Estimated by a model fitted to DFT

Task: estimate the surrogate HSE06 result for Sn on Hf's site next to interstitial N in monoclinic HfO2 (space group P21/c) (remark: shallow levels aren't counted).
Answer: charge-state transition level (1+/1−) referenced to the VBM 2.56 eV

Task: estimate the ML-estimated HSE06 result for W on Zr's site next to Zn on Hf's site in HfZrO4 (space group Pc) (an ordered alloy).
Answer: E_bind (positive if bound) for Fermi energy at mid-gap 1.08 eV

Task: estimate the ML-HSE06 result for In at the Al position next to C at the Al position (InAl–CAl) in alpha-alumina.
Answer: E_bind (positive if bound) for C_Al^{•} + In_Al^{×} → (C_Al-In_Al)^{•} 0.42 eV

Task: estimate the ML-estimated HSE06 result for Na at the Mg position next to Be at the Mg position (NaMg–BeMg) in magnesium oxide (MgO) (space group Fm-3m) (remark: shallow levels aren't counted).
Answer: charge-state transition level (1+/0) referenced to the VBM 0.13 eV

Task: estimate the estimated HSE06 result for the Na interstitial next to substitutional Zn (Na_i–Zn_Ge) in diamond-cubic germanium.
Answer: E_bind (positive if bound) for neutral defects 1.46 eV

Task: estimate the ML-HSE06 result for Se at the O position next to Cl at the O position (SeO–ClO) in zincite (zinc oxide).
Answer: E_bind (positive if bound) for neutral defects -0.04 eV

Task: estimate the ML-estimated HSE06 result for P at the Si position next to Be at the Si position (PSi–BeSi) in β-silicon nitride.
Answer: E_bind (positive if bound) for Fermi energy at the conduction band edge -2.07 eV

Task: estimate the ML-predicted r2SCAN result for vanadium interstitial migration in 4H-silicon carbide (space group P6_3mc) (charge state 0).
Answer: migration barrier 2.93 eV

Q: What does surrogate HSE06 give for the C interstitial next to B at the Sc position (C_i–B_Sc) in C-type scandium oxide?
A: The E_bind (positive if bound) for B_Sc^{×} + C_i^{••} → (B_Sc-C_i)^{••} is 3.02 eV.

Task: estimate the ML-HSE06 result for Ga on Si's site next to interstitial Cl in diamond cubic Si (space group Fd-3m).
Answer: E_bind (positive if bound) for Ga_Si′ + Cl_i^{•} → (Ga_Si-Cl_i)^{×} 0.76 eV

Q: What does surrogate HSE06 give for diffusion of the C_P-V_P complex in zincblende indium phosphide (space group F-43m) (charge state +2)?
A: The migration barrier is 2.26 eV.

Task: estimate the estimated HSE06 result for Mo at the W position next to K at the W position (MoW–KW) in 2H-tungsten diselenide (space group P6_3/mmc) (remark: shallow levels aren't counted).
Answer: charge-state transition level (2−/3−) referenced to the VBM 1.15 eV

Q: What does ML-HSE06 give for Zn at the Si position next to Ga at the Si position (ZnSi–GaSi) in alpha-quartz silica?
A: The E_bind (positive if bound) for Ga_Si′ + Zn_Si′ → (Ga_Si-Zn_Si)′′ is -0.27 eV.

Q: What does ML-HSE06 give for the O interstitial next to the F interstitial (O_i–F_i) in zincblende SiGe (alloy in an ordered configuration) (remark: shallow levels aren't counted)?
A: The charge-state transition level (1+/1−) referenced to the VBM is 0.39 eV.

Q: What does estimated HSE06 give for Sc at the Al position next to Ca at the Al position (ScAl–CaAl) in wurtzite aluminum nitride (space group P6_3mc)?
A: The E_bind (positive if bound) for Fermi energy at mid-gap is -0.04 eV.

Task: estimate the ML-predicted HSE06 result for the Se self-interstitial next to a vacancy on the Zn sublattice (Se_i–V_Zn) in cubic zinc selenide.
Answer: E_bind (positive if bound) for V_Zn^{×} + Se_i^{••} → (V_Zn-Se_i)^{••} 1.84 eV

Task: estimate the estimated HSE06 result for S at the O position next to La at the Ge position (SO–LaGe) in α-quartz germanium dioxide (space group P3_121).
Answer: E_bind (positive if bound) for neutral defects 1.48 eV

Q: What does ML-predicted HSE06 give for Y at the Ga position next to Be at the Ga position (YGa–BeGa) in wurtzite gallium nitride (space group P6_3mc) (remark: shallow levels aren't counted)?
A: The acceptor ionization energy (0/1−) is 0.57 eV.

Q: What does ML-HSE06 give for the Na interstitial next to Mg at the In position (Na_i–Mg_In) in bixbyite indium oxide?
A: The E_bind (positive if bound) for Mg_In^{×} + Na_i^{•} → (Mg_In-Na_i)^{•} is 0.26 eV.

Task: estimate the ML-estimated HSE06 result for a vacancy on the O sublattice next to In at the Si position (VO–InSi) in zircon-type hafnium silicate (remark: shallow levels aren't counted).
Answer: charge-state transition level (1+/1−) referenced to the VBM 3.68 eV

Q: What does ML-estimated r2SCAN give for diffusion of the S_O-V_O complex in rhombohedral lithium tantalate (space group R3c) (charge state 0)?
A: The migration barrier is 3.46 eV.

Task: estimate the ML-predicted HSE06 result for Fe at the Zn position next to Al at the In position (FeZn–AlIn) in IGZO (InGaZnO4) (space group P2/m) (alloy in an ordered configuration).
Answer: E_bind (positive if bound) for Al_In^{×} + Fe_Zn^{×} → (Al_In-Fe_Zn)^{×} 0.05 eV

Task: estimate the surrogate HSE06 result for F on O's site next to Si on Ti's site in anatase TiO2 (space group I41/amd).
Answer: E_bind (positive if bound) for Fermi level at the host's own trapped hole's level -0.01 eV

Q: What does ML-HSE06 give for the F interstitial next to N at the O position (F_i–N_O) in beta-gallium oxide?
A: The E_bind (positive if bound) for N_O^{•} + F_i^{×} → (N_O-F_i)^{•} is 1.33 eV.

Q: What does ML-estimated HSE06 give for Na on Ca's site next to Ti on Ca's site in CaF2 (space group Fm-3m) (remark: shallow levels aren't counted)?
A: The acceptor ionization energy (0/1−) is 6.81 eV.

Q: What does ML-predicted r2SCAN give for Cd interstitial migration in diamond-cubic carbon (space group Fd-3m) (charge state 0)?
A: The migration barrier is 4.08 eV.

Q: What does surrogate HSE06 give for the Cu interstitial next to Zr at the La position (Cu_i–Zr_La) in hexagonal lanthanum oxide?
A: The E_bind (positive if bound) for Zr_La^{•} + Cu_i^{•} → (Zr_La-Cu_i)^{••} is 0.39 eV.

Q: What does ML-r2SCAN give for diffusion of the Br_N-V_N complex in hexagonal boron nitride (space group P6_3/mmc) (charge state -1)?
A: The migration barrier is 5.61 eV.

Task: estimate the ML-estimated r2SCAN result for Re interstitial migration in rutile tin dioxide (space group P4_2/mnm) (charge state +3).
Answer: migration barrier 1.71 eV

Q: What does ML-estimated r2SCAN give for N interstitial migration in zincblende gallium phosphide (space group F-43m) (charge state -1)?
A: The migration barrier is 1.31 eV.

Task: estimate the surrogate HSE06 result for P on S's site next to interstitial Li in zinc-blende ZnS (space group F-43m) (remark: shallow levels aren't counted).
Answer: charge-state transition level (2+/1+) referenced to the VBM 0.13 eV

Q: What does ML-predicted HSE06 give for the Mn interstitial next to Se at the O position (Mn_i–Se_O) in cubic yttrium oxide (space group Ia-3)?
A: The E_bind (positive if bound) for Se_O^{×} + Mn_i^{×} → (Se_O-Mn_i)^{×} is 0.32 eV.